Estimates for ideal, clean interfaces

formula	functional	remark	work of separation [J m-2]
film of trinickel phosphide (110) on lanthanum oxytelluride (103)	ML-estimated r2SCAN+rVV10	this method failed a lab check: work of separation	1.28
film of indium arsenide (100) on hafnium trisulfide (001)	ML-estimated r2SCAN+rVV10	-	0.27
film of ScRh3(110) on yttrium monoselenide (100)	ML-estimated r2SCAN+rVV10	-	2.68
film of dititanium oxide (01-11) on sodium chloride (100)	ML-estimated r2SCAN+rVV10	this method failed a lab check: work of separation	0.45
Fm-3m LaS(100) on Fm-3m LiF(100)	ML-estimated r2SCAN+rVV10	this method failed a lab check: work of separation	0.52
film of Rb2PtC2(11-20) on calcium cyanamide (01-12)	ML-estimated r2SCAN+rVV10	-	0.52
film of aluminum(100) on yttrium dihydride (111)	ML-estimated r2SCAN+rVV10	-	1.48
film of palladium monotelluride (10-10) on rhenium(10-10)	ML-estimated r2SCAN+rVV10	-	2.8